Learned estimates of DFT results for real and hypothetical materials

With ML-r2SCAN, we obtain for LuAsP₄ in P2₁/m an isotopically pure average lattice thermal conductivity at room temperature (r2SCAN, BTE) of 7.9 W/m·K.
Calculations on CuPdO₂ in I4₁22 with ML-r²SCAN+U yield an estimated bandgap energy of 0.97 eV.
With ML-r²SCAN+rVV10 with HSE06 band edges, we obtain for the Fm-3m CdO(100)/Fm-3m LuN(100) interface a valence band offset Ev(film) − Ev(substrate) of -1.50 eV.
With ML-r2SCAN, we obtain for Th₂PtSe₂I₂Cl in P1 an estimated bandgap energy of 0.88 eV.
Calculations on a crystalline Zn₃Al gate on HfO₂, interfacial oxygen 2 nm⁻² with ML-r2SCAN (remark: a learned potential made the glass) yield an unrelaxed interfacial separation energy per unit area of 2.51 J m-2.
With ML-HSE06, we obtain for ZnGa3Au3 in R-3 an estimated bandgap energy of 0.00 eV.
With ML-r²SCAN+rVV10 with HSE06 band edges, we obtain for F on S's site in Cu2MgGeSeS3 in Cm (in the growth that favours it most) (remark: further charges may be stable) a formation energy ΔEf with the Fermi level at the center of the bandgap of 1.91 eV.
With ML-r²SCAN+rVV10 with HSE06 band edges, we obtain for the Im-3m K(110)/Fm-3m Na₂S(110) interface, fit 2 (remark: this method failed a lab check) an electron barrier height of 0.35 eV.
With ML-r2SCAN, we obtain for an amorphous SiO₂–HfO₂ dielectric stack incorporating a layer of C–P–O with cation fractions of 50% C and 50% P (remark: a learned potential made the glass; this method failed a lab check; the HfO2 is largely crystalline) a change in threshold voltage of -0.577 V.
Calculations on O vacancy in C16H10N4O4 in P-1 with ML-r²SCAN with HSE06 band edges (remark: further charges may be stable) yield a (0/+) charge transition level above the VBM of 0.34 eV.
With ML-HSE06 with spin–orbit coupling, we obtain for InP/In0.125Ga0.875As0.5625Sb0.4375 on InP(110) (remark: this method failed a lab check) a valence band offset Ev(first layer) − Ev(second layer) of -0.82 eV.
Calculations on BaAgGeAl₅ in Imm2 with ML-r2SCAN yield an intraband plasma frequency of 4.14 eV.
Calculations on the (110) surface of SrGa2O4 in I-4 with ML-r2SCAN yield an ionization potential of 5.69 eV.
Calculations on Rh₆Ru₂B in Fm-3m with ML-r2SCAN yield an intraband plasma frequency of 6.72 eV.
Calculations on the (100) surface of Al2Sn5Te3S5 in Pba2 (from the bulk band edges) with ML-r2SCAN yield an ionization potential of 5.02 eV.
With ML-RPBE, we obtain for MgZnSeS(0001) in R3m an energy of adsorption of CO (GGA-RPBE) of -0.22 eV.
Calculations on Al₂GeSiTe₆(010) in Cm with ML-r2SCAN yield an ionization potential of 5.22 eV.
Calculations on the (100) surface of Cd4MgTe5 in I-4 with an ML model of the study of adsorption in HSE06 (starting from r²SCAN+rVV10's structures) yield an Ead of O using HSE06 of 1.68 eV.
With ML-r2SCAN, we obtain for MnTiN2 in Pnma an average linear thermal expansivity at room temperature of 8.8 ppm/°C.
Calculations on a-Ge₄₀Se₃₉Si₂₁ with ML-HSE06 (remark: a learned potential made the glass) yield an estimated bandgap energy with band tails omitted of 1.77 eV.
Calculations on CaSn(BTe₃)₂ in R-3 (temperature: 300) with ML-r2SCAN yield an isotopically pure average lattice thermal conductivity at room temperature (r2SCAN, BTE) of 1.05 W/m·K.
Calculations on Ca₈Ti₃Si₁₂ in P-6m2 with ML-r2SCAN yield a formation energy of -0.53 eV per atom.
Calculations on Rb₄NaCu₃C₁₂ in I4/mmm with ML-r2SCAN yield an effective mass of holes of 1.38 m_0.
Calculations on LaRh₃Si₇ in R-3c with ML-r2SCAN yield a bulk modulus of 163 GPa.
Calculations on CaY₂SnN in P4/mmm with ML-r²SCAN, quasi-harmonic to first order yield a r²SCAN orientation-averaged coefficient of linear thermal expansion at room temperature of 10.9 ppm/°C.
Calculations on Fm-3m Ca(100) deposited on R-3m NaYS₂(10-14) with ML-r²SCAN+rVV10 (remark: this method failed a lab check) yield a separation work of 0.70 J m-2.
With ML-r²SCAN+rVV10, we obtain for P2₁3 CoSi(100) deposited on Fm-3m Cs₂TeCl₆(111) (remark: this method failed a lab check) a separation work of 0.46 J m-2.
Calculations on PtAgNi in F-43m with ML-r2SCAN yield a formation energy of 0.08 eV per atom.
With ML-r²SCAN+rVV10 with HSE06 band edges, we obtain for Ir(001) on In2O3(110) (bixbyite structure) an electron barrier height of -0.03 eV.
With an ML model of a dielectric-dependent hybrid with spin–orbit coupling, we obtain for the CaHf₀.₅Ti₀.₅O₃/K₀.₅Ag₀.₅NbO₃ interface on a (001) KTaO₃ substrate (remark: this method failed a lab check) a conduction band offset Ec(second layer) − Ec(first layer) of -1.56 eV.
With ML-r²SCAN with HSE06 band edges, we obtain for Ni on In's site in Sr2In2O5 in C2/m (in the growth that favours it most) (remark: further charges may be stable) a formation energy ΔEf with the Fermi level at the center of the bandgap of 0.66 eV.
With ML-r²SCAN+rVV10, we obtain for P63/mmc PtSn(10-10) on I4/mmm SnF4(001), fit 2 (remark: this method failed a lab check) a separation work of 0.42 J m-2.